Surrogate-model predictions

{"formula": "rhombohedral perovskite LaAlO3", "case": "Cd_Al-Na_La complex", "xc": "ML-estimated HSE06", "binding energy (Fermi level at mid-gap) [eV]": -0.21}
{"formula": "bixbyite In2O3", "case": "Be at a site normally held by In in the first coordination shell of interstitial Na", "xc": "ML-HSE06", "remark": "shallow levels aren't counted", "ε(+1/0) above the valence band maximum [eV]": 0.77}
{"formula": "θ-Al2O3", "case": "complex of Mg on the Al site and a Co_i interstitial", "xc": "surrogate HSE06", "binding energy with pair and constituents neutral [eV]": 5.79}
{"formula": "rhombohedral YOF", "case": "diffusing S interstitials in the +2 charge state", "xc": "surrogate r2SCAN", "migration barrier [eV]": 1.51}